Properties predicted by machine learning (not simulated directly):

We ran ML-r2SCAN+rVV10 with HSE06 band edges on Fm-3m Al(100)/R-3 BaSnF6(01-12) (remark: this method failed a lab check) and found that its E$_c$ − E$_F$ at the interface is 0.6 eV.
We ran ML-r2SCAN+rVV10 with HSE06 band edges on orthorhombic BaAg$_2$(011) on tetragonal BaSrTi$_2$O$_6$(100) [perovskite (110)] (remark: this method failed a lab check) and found that its E$_c$ − E$_F$ at the interface is 0.1 eV.
When cubic RhSi(110) on trigonal Nd$_2$O$_2$S(0001) is calculated with ML-r2SCAN+rVV10 with HSE06 band edges (remark: this method failed a lab check; 4f levels left out), the E$_c$ − E$_F$ at the interface is 1.3 eV.
We ran ML-r2SCAN+rVV10 with HSE06 band edges on face-centered cubic Pd(111) on orthorhombic Pb$_3$O$_4$(100) (remark: this method failed a lab check) and found that its E$_c$ − E$_F$ at the interface is 0.3 eV.
We ran ML-r2SCAN+rVV10 with HSE06 band edges on orthorhombic Ru$_4$Si$_3$(001) on tetragonal ZnSnP$_2$(110), fit 2 (remark: this method failed a lab check) and found that its E$_c$ − E$_F$ at the interface is 0.9 eV.
We ran ML-r2SCAN+rVV10 with HSE06 band edges on cubic Ba$_3$SnO(111) on zinc-blende BN(110) (remark: this method failed a lab check) and found that its E$_c$ − E$_F$ at the interface is 2.1 eV.
When CrSi2-type TaGe$_2$(0001) on monoclinic Nb$_2$O$_5$(100) is calculated with ML-r2SCAN+rVV10 with HSE06 band edges (remark: this method failed a lab check), the E$_c$ − E$_F$ at the interface is 0.4 eV.
When P6/mmm SrAg5(10-10) on P63/mmc ScAl3C3(0001) is calculated with ML-r2SCAN+rVV10 with HSE06 band edges (remark: this method failed a lab check), the E$_c$ − E$_F$ at the interface is 0.6 eV.
We ran ML-r2SCAN+rVV10 with HSE06 band edges on body-centered cubic Na(110) on cubic C(100) (remark: this method failed a lab check) and found that its E$_c$ − E$_F$ at the interface is 4.1 eV.
We ran ML-r2SCAN+rVV10 with HSE06 band edges on cubic TiRu(110) on rhombohedral B(10$\bar{1}$1) (remark: this method failed a lab check) and found that its E$_c$ − E$_F$ at the interface is 1.4 eV.
We ran ML-r2SCAN+rVV10 with HSE06 band edges on I4/mmm Gd2BiO2(001) on P4/nmm PbClF(001), fit 2 (remark: this method failed a lab check; 4f levels left out) and found that its E$_c$ − E$_F$ at the interface is 0.6 eV.
When hexagonal CuS(0001) on cubic Si(111) is calculated with ML-r2SCAN+rVV10 with HSE06 band edges (remark: this method failed a lab check), the E$_c$ − E$_F$ at the interface is 0.6 eV.